Within ML-DFT (r2SCAN), Be2 Li2 Se2 Si1 Sr2 Te1 (P-3m1) is found to have a r2SCAN electronic dielectric constant of 7.38.

La3NdSc2Si12 (Pbam) was studied in ML-DFT (r2SCAN), where its B0 equals 85 GPa.

Within ML-r2SCAN with HSE06 band edges, a VP/AlGaN2(10-10) stack (remark: this method failed a lab check) is found to have an electron injection barrier of 1.67 eV.

HfRh on amorphous Al2O3 was studied in ML-DFT (r2SCAN) (remark: a learned potential made the glass; this method failed a lab check), where its effective work function of the metal on the dielectric equals 3.93 eV.

Within ML-r2SCAN+rVV10, Ga3 Te2 (P-3m1) is found to have a B0 of 29.3 GPa.

L12 niobium trialuminide was studied in ML-DFT (r2SCAN) (remark: without LO-TO splitting), where its highest-frequency Γ mode without LO–TO splitting equals 343 cm⁻¹.

InxGa1−xSb (x = 0.375)/InxAl1−xAs (x = 0.5625), strained to InP (001) was studied in ML-HSE06+SOC (remark: this method failed a lab check), where its valence band offset of In0.375Ga0.625Sb with respect to In0.5625Al0.4375As equals 1.24 eV.

Within ML-DFT (r2SCAN), paired Ge-on-Sb and Sb-on-Ge antisites in Ge1 Hf5 Sb3 (P6_3/mcm) (charge: 0) is found to have a site-exchange energy for two neighboring atoms of 0.89 eV.

Within ML-hybrid DFT (HSE06), Al1 O2 Sn1 (P2_1/c) is found to have an estimated E_gap of 0.00 eV.

Within ML-DFT (r2SCAN), paired Ag-on-In and In-on-Ag antisites in Heusler YAg2In (charge: 0) is found to have a site-exchange energy for two neighboring atoms of 0.88 eV.

Pnnm CaCl2(110) on P42/mnm TiO2(100) was studied in ML-r2SCAN+rVV10 (remark: this method failed a lab check), where its work of separation equals 0.63 J m⁻².

Within ML-r2SCAN with HSE06's shift, amorphous Ge29Te40Se31 (at.%) (remark: a learned potential made the glass; this method failed a lab check) is found to have an estimated optical band gap (Tauc) of 0.85 eV.

a NbCrN/β-Ga2O3(001) stack was studied in ML-DFT (r2SCAN), where its energy per unit interface area equals -0.73 J m⁻².

Within ML-DFT (r2SCAN), the (105) face of Nb1 Ta2 (I4/mmm) is found to have a vacuum work function of 4.26 eV.

Ba1 Er3 In2 Ni4 (P4/mbm) was studied in ML-DFT (r2SCAN), where its Drude plasma frequency equals 3.15 eV.

Within ML-r2SCAN+rVV10 with HSE06 band edges, CuZn(110) deposited on YTaO4(−111) (M′-fergusonite type) is found to have an electron injection barrier of 1.73 eV.